Rb2BaSnSe4 (rubidium barium tin selenide) [P2_1/c, monoclinic] / ML-HSE / predicted electronic band gap: 2.81 eV